Surrogate-model predictions

HfO2 (space group Pca21, #29), P_{O}–Se_{O} center
functional: ML-estimated HSE
complex binding energy ((P_{O}-Se_{O})⁻ from P_{O}⁻ + Se_{O}⁰, positive if bound): 0.38 eV